Values estimated by a neural network (not simulated directly).

ML-DFT (r2SCAN) gives AuYNGe (Amm2) an energy width ΔE of the hyperbolic window of 0.55 eV.
ML-DFT (r2SCAN) gives Bi14WO24 (P1) a m* (hole polaron) of 8 m_e.
ML-DFT (r2SCAN) gives Mn3Fe4 (I4/mmm) a minimum Drude plasma frequency over polarization directions of 1.7 eV.
ML-DFT (r2SCAN) gives CePtMg2 (Cmcm) a volume-normalized absorption cross section of a small nanosphere in water (400–700 nm) of 21 μm²/μm³.
ML-r2SCAN+rVV10 predicts that amorphous HfZrSiOxNy (Hf:Zr:Si = 57:23:20, O:N = 87:13) (remark: a learned potential made the glass) has a bond length (mean) of 2.06 angstrom.
ML-r2SCAN+rVV10 with HSE06 band edges predicts that Pnma IrSi(101) on P21/c Bi2O3(10-1) (remark: this method failed a lab check) has a hole injection barrier of 2.0 eV.
ML-DFT (r2SCAN) gives Ir6Zn5Li (Immm) an energy width ΔE of the hyperbolic window of 0.00 eV.
ML-DFT (r2SCAN) predicts that Sr2AgAu3Ge4 (P-4m2) has a transverse sound velocity of 1.7 km s⁻¹.